Learned estimates of DFT results for known or invented materials (not calculations)

With ML-r²SCAN, we obtain for monoclinic TbZr3Zn7InCu3 [Pm, no. 6] an average sound velocity of 2.83 km/s.
Calculations on tetragonal Hf2Ti3Zn3Pd2Rh4 [I4mm, no. 107] with ML-r²SCAN yield an average sound velocity of 2.77 km/s.
Calculations on triclinic Ba2Se2O5 [P-1, no. 2] with ML-r²SCAN+rVV10 yield an average sound velocity of 2.12 km/s.
Calculations on cubic Cs3BiO3 [P2_13, no. 198] with ML-r²SCAN+rVV10 yield an average sound velocity of 1.36 km/s.
With ML-r²SCAN, we obtain for tetragonal YTi3Al7In6Ni4 [I-42m, no. 121] an average sound velocity of 3.64 km/s.
Calculations on triclinic Sr2ZnIn7Hg2Pt6 [P1, no. 1] with ML-r²SCAN yield an average sound velocity of 1.62 km/s.
Calculations on monoclinic Zr3Bi4PdSe4 [C2/m, no. 12] with ML-r²SCAN yield an average sound velocity of 1.89 km/s.
Calculations on Co5Pt2 [C2/m] with ML-r²SCAN yield an average sound velocity of 2.86 km/s.
With ML-r²SCAN, we obtain for cubic BaPtH3 [Pm-3m, no. 221] an average sound velocity of 2.15 km/s.
Calculations on monoclinic NaBeNiF6 [C2/c, no. 15] with ML-r²SCAN+U yield an average sound velocity of 3.01 km/s.
With ML-r²SCAN, we obtain for rhombohedral SrCaY2In4 [R-3m, no. 166] an average sound velocity of 2.25 km/s.
With ML-r²SCAN, we obtain for TmMg4Rh5 [P4/mmm] an average sound velocity of 3.03 km/s.
Calculations on BaGe(SO4)2 [R-3m] with ML-r²SCAN yield an average sound velocity of 2.70 km/s.
Calculations on rhombohedral Ca3Hf5C5O3 [R3m, no. 160] with ML-r²SCAN yield an average sound velocity of 4.20 km/s.
With ML-r²SCAN+U, we obtain for triclinic TcCrAsO6 [P-1, no. 2] an average sound velocity of 5.16 km/s.
Calculations on monoclinic Pt4Au2Ge7 [C2/m, no. 12] with ML-r²SCAN yield an average sound velocity of 2.21 km/s.
With ML-r²SCAN+U, we obtain for triclinic GaFe2PRhWO12 [P1, no. 1] an average sound velocity of 3.85 km/s.
With ML-r²SCAN, we obtain for monoclinic Li3Ni4CoO8 [C2/m, no. 12] an average sound velocity of 4.50 km/s.
Calculations on monoclinic Y2Mo2C3 [C2/m, no. 12] with ML-r²SCAN yield an average sound velocity of 4.30 km/s.
Calculations on TaPt9Sr2 [P4/mmm] with ML-r²SCAN yield an average sound velocity of 2.20 km/s.
Calculations on LaAgMgAl2 [Imm2] with ML-r²SCAN yield an average sound velocity of 3.13 km/s.
With ML-r²SCAN, we obtain for monoclinic SbMg2O4 [C2/m, no. 12] an average sound velocity of 3.98 km/s.
Calculations on orthorhombic Ba5Cd35Te8Se32 [C222_1, no. 20] with ML-r²SCAN+rVV10 yield an average sound velocity of 1.83 km/s.
Calculations on Pt3Cu2 [R-3m] with ML-r²SCAN yield an average sound velocity of 2.43 km/s.